Estimates from a network trained on simulations for materials that may not exist (not calculations).

Cs₂KSrAmMg₃Cl₁₄ (P1̄, no. 2)
functional: ML-r²SCAN+rVV10
hole effective mass: 20.7 m0

K₆Mg₃Be₅Zn₂P₁₄ (P1, no. 1)
functional: ML-r²SCAN
hole effective mass: 0.84 m0